Estimated by a model fitted to DFT

| crystal | theory | remark | work of separation [J/m²] |
|---|---|---|---|
| film of YGa2 (0001) on PtTe2 (0001) | ML-predicted r2SCAN+rVV10 | - | 2.5 |
| Cmcm Pd3S(001) on R-3m Sr2NBr(0001) | ML-predicted r2SCAN+rVV10 | this method failed a lab check: work of separation | 0.5 |
| film of Al (100) on Mo3Ga (110) | ML-predicted r2SCAN+rVV10 | - | 4.5 |
| film of YGa2 (0001) on ScPt (111) | ML-predicted r2SCAN+rVV10 | - | 2.8 |